Rb2Te (Pnma), (010) surface by ML-r²SCAN+rVV10 -> surface energy 0.28 J/m²
NGe2Si2 (I4/mmm), (001) surface by ML-DFT (r2SCAN) -> work function 4.78 eV